Machine-learning estimates, not calculations

{"compound": "tetragonal SrCu2O2 (100) covered by orthorhombic BiNbO4 (010)", "method": "ML-estimated r²SCAN+rVV10", "work of separation [J/m²]": 1.1}
{"compound": "cubic PtP2 (100) covered by cubic KMgF3 (100)", "method": "ML-estimated r²SCAN+rVV10", "work of separation [J/m²]": 0.5}
{"compound": "cubic CsBr (100) covered by L12-ordered CuAu3 (100)", "method": "ML-estimated r²SCAN+rVV10", "remark": "this method failed a lab check: work of separation", "work of separation [J/m²]": 0.6}
{"compound": "cubic ThO2 (110) covered by orthorhombic CaSnO3 (001)", "method": "ML-estimated r²SCAN+rVV10", "work of separation [J/m²]": 1.5}
{"compound": "cubic YZn (100) covered by ζ-Fe2N-type W2C (111)", "method": "ML-estimated r²SCAN+rVV10", "work of separation [J/m²]": 3.8}
{"compound": "Cu3Au-type VIr3 (100) covered by tetragonal Cr5B3 (001)", "method": "ML-estimated r²SCAN+rVV10", "work of separation [J/m²]": 7.2}
{"compound": "hexagonal Zr5Si3 (0001) covered by cubic AcH2 (111)", "method": "ML-estimated r²SCAN+rVV10", "work of separation [J/m²]": 1.9}
{"compound": "cubic ZnGa2O4 (100) covered by hexagonal InGaO3 (11-20)", "method": "ML-estimated r²SCAN+rVV10", "work of separation [J/m²]": 2.5}